Surrogate-model predictions

Crystal, Symmetry, System, Functional, Remark, Result
2H-tungsten diselenide, -, pair made of a Hf dopant on a W site and a Hf dopant on a W site, ML-estimated HSE06 hybrid DFT, shallow levels aren't counted, transition level above valence band (0/-1) 0.16 eV
hexagonal lanthana, P-3m1, pair made of a Ta dopant on a La site and a Cd dopant on a La site, ML-predicted HSE06 hybrid DFT, -, binding energy (positive if they attract) (between neutral defects) 4.09 eV
zinc-blende boron arsenide, F-43m, "diffusion of B-site Sb via B vacancies, charge state -1", ML-r2SCAN meta-GGA, -, migration barrier 3.84 eV
bulk 2H-molybdenum disulphide, P63/mmc, "W_i migration, charge state +3", ML-estimated HSE06 hybrid DFT, -, migration barrier 1.52 eV
monoclinic HfO2, P21/c, Be on Hf's site next to Lu on Hf's site, ML-estimated HSE06 hybrid DFT, -, binding energy (positive if they attract) (Fermi level at the conduction band's bottom) -0.15 eV
CdTe (cadmium telluride), -, "Pd_i migration, charge state 0", estimated HSE06 hybrid DFT, -, migration barrier 0.44 eV
InP, F-43m, "Cl migration by the vacancy mechanism, zinc-blende, on P's site, paired with a vacancy of P, charge -1", estimated HSE06 hybrid DFT, -, migration barrier 2.35 eV
zinc-blende ZnS, F-43m, pair made of N in an interstitial position and a Sc dopant on a Zn site, ML-HSE06 hybrid DFT, shallow levels aren't counted, transition level above valence band (+2/+1) 0.21 eV
4H-SiC, P63mc, I on C's site next to interstitial Ni, estimated HSE06 hybrid DFT, -, binding energy (positive if they attract) (Fermi level at the conduction band's bottom) 0.8 eV
sinoite (disilicon dinitride oxide), -, pair made of an Y dopant on a Si site and an In dopant on a Si site, ML-estimated HSE06 hybrid DFT, -, binding energy (positive if they attract) (In_Si(0) + Y_Si(+1) → In_Si–Y_Si(+1)) 0.58 eV
ceria (cerium dioxide), Fm-3m, pair made of Cu in an interstitial position and a W dopant on a Ce site, ML-predicted HSE06 hybrid DFT, -, binding energy (positive if they attract) (W_Ce(+2) + Cu_i(+1) → W_Ce–Cu_i(+3)) 0.52 eV
β-gallium(III) oxide, C2/m, pair made of a Sn dopant on a Ga site and a Cu dopant on a Ga site, surrogate HSE06 hybrid DFT, shallow levels aren't counted, transition level above valence band (0/-1) 2.44 eV
bulk 2H-tungsten disulphide, P63/mmc, "P_i migration, charge state 0", estimated r2SCAN meta-GGA, -, migration barrier 0.85 eV
GaAs (gallium(III) arsenide), -, pair made of an In dopant on a Ga site and As on the Ga site, ML-estimated HSE06 hybrid DFT, -, binding energy (positive if they attract) (between neutral defects) 0.08 eV
Si (silicon), -, pair made of C in an interstitial position and substitutional Ag, ML-estimated HSE06 hybrid DFT, -, binding energy (positive if they attract) (Ag_Si(0) + C_i(0) → Ag_Si–C_i(0)) 1.44 eV
zinc-blende SiGe, -, "pair made of a N dopant on a Si site and a Cu dopant on a Ge site, ordered arrangement of the alloy atoms", estimated HSE06 hybrid DFT, shallow levels aren't counted, transition level above valence band (0/-1) 0.37 eV
anatase (titania), -, pair made of K in an interstitial position and a C dopant on an O site, ML-HSE06 hybrid DFT, -, binding energy (positive if they attract) (C_O(+4) + K_i(+1) → C_O–K_i(+5)) -0.25 eV
corundum (aluminum oxide), -, pair made of an O self-interstitial and a Cl dopant on an O site, surrogate HSE06 hybrid DFT, shallow levels aren't counted, transition level above valence band (+1/-1) 3.68 eV
bixbyite indium(III) oxide, -, pair made of a Te dopant on an O site and a Mo dopant on an In site, estimated HSE06 hybrid DFT, -, binding energy (positive if they attract) (between neutral defects) 0.51 eV
tetragonal germania, -, pair made of Mn in an interstitial position and an Al dopant on a Ge site, ML-predicted HSE06 hybrid DFT, -, binding energy (positive if they attract) (between neutral defects) 3.62 eV
GaP (gallium(III) phosphide), -, "La_i migration, charge state +3", ML-predicted r2SCAN meta-GGA, -, migration barrier 1.58 eV
Ni (nickel), -, diffusion of Ni-site B via Ni vacancies, ML-r2SCAN meta-GGA, -, migration barrier 1.08 eV
wurtzite GaN, P63mc, F on N's site next to K on Ga's site, ML-estimated HSE06 hybrid DFT, shallow levels aren't counted, transition level above valence band (+1/0) 0.51 eV
wurtzite beryllia, -, pair made of F in an interstitial position and a C dopant on an O site, surrogate HSE06 hybrid DFT, -, binding energy (positive if they attract) (C_O(-2) + F_i(-1) → C_O–F_i(-3)) -0.39 eV
β-silicon nitride, -, pair made of a Ga dopant on a N site and a C dopant on a Si site, ML-HSE06 hybrid DFT, -, binding energy (positive if they attract) (between neutral defects) 2.67 eV
ZrSiO4 (zirconium orthosilicate), I41/amd, pair made of a W dopant on a Zr site and an In dopant on a Si site, ML-predicted HSE06 hybrid DFT, shallow levels aren't counted, transition level above valence band (+1/0) 3.38 eV
ZnO (zinc(II) oxide), -, pair made of a P dopant on an O site and a C dopant on an O site, ML-HSE06 hybrid DFT, -, binding energy (positive if they attract) (between neutral defects) 1.37 eV
low quartz (silicon dioxide), -, pair made of a Si vacancy and a B dopant on a Si site, ML-HSE06 hybrid DFT, -, binding energy (positive if they attract) (B_Si(-1) + v_Si(-2) → B_Si–v_Si(-3)) -0.6 eV
m-zirconium dioxide, -, pair made of a Nb dopant on a Zr site and a Mn dopant on a Zr site, ML-predicted HSE06 hybrid DFT, shallow levels aren't counted, transition level above valence band (+2/+1) 0.92 eV
Ge (germanium), -, "diffusion of Ge-site Mn via Ge vacancies, charge state +1", ML-predicted r2SCAN meta-GGA, -, migration barrier 1.1 eV
InGaZnO4, P2/m, "Ge on Zn's site next to K on Ga's site, an ordered alloy", surrogate HSE06 hybrid DFT, -, binding energy (positive if they attract) (Ge_Zn(+2) + K_Ga(0) → Ge_Zn–K_Ga(+2)) 0.39 eV
AlN (aluminum nitride), -, pair made of a C dopant on an Al site and a Ba dopant on an Al site, ML-HSE06 hybrid DFT, -, binding energy (positive if they attract) (Fermi level at the valence band's top) 0.84 eV